Machine-learning estimates for possibly hypothetical materials.

With ML-r2SCAN+rVV10, we obtain for amorphous tin zinc silicon tungsten oxide (Sn₀.₃₅Zn₀.₂₅Si₀.₂₃W₀.₁₇O₁.₉₂) (remark: a learned potential made the glass) a Young's modulus of 81 GPa. With ML-r2SCAN, we obtain for amorphous ZrO₂ with a crystalline PdIn metal gate (remark: a learned potential made the glass) a work per unit area to separate the interface without relaxation of 0.59 J/m2. With ML-r2SCAN, we obtain for triclinic YInB₂S₃O₃ [P1̄] an ε(0) of 10.0. Calculations on N_Te in monoclinic Ag₂TiTe₃ [C2/m] with ML-r2SCAN with HSE06 band edges (remark: further charges may be stable) yield an acceptor ionization energy (0/-) of 0.03 eV.